Formula	Symmetry	Method	Result
Pd5Be4P	Cmmm	ML-r2SCAN	elastic constant C11 243 GPa
RbI(100) (Fm-3m)/CeO2(110) (Fm-3m) junction	-	ML-r2SCAN+rVV10	shortest interatomic distance across the interface 3.0 Å
SrCaSeTe	R3m	ML-r2SCAN+rVV10 and r2SCAN	highest shear-mode piezoelectric charge coefficient 1.7 pC/N
Bi6FeSe10	R-3m	ML-HSE06	predicted SOC-corrected minimum direct gap 0.4 eV